At the ML-r2SCAN+rVV10 level, Ba3Pd2Sb3 (space group Cmcm) shows a bulk modulus B of 48.1 GPa.

At the ML-r2SCAN level, the NbB/InAlP2 (001) contact shows an interface energy per unit area of 1.17 J/m².

At the ML-r2SCAN+rVV10 level, the ordered In2Se1.5S1.5 (01-11) surface (space group P3m1) shows a surface energy σ of 0.45 J/m².

According to ML-r2SCAN+rVV10, melt-quenched amorphous Al2O3–Y2O3–P2O5 (65 mol% Al2O3, 27 mol% Y2O3, 8 mol% P2O5) (remark: a learned potential made the glass) has a per-atom formation energy of -3.35 eV per atom.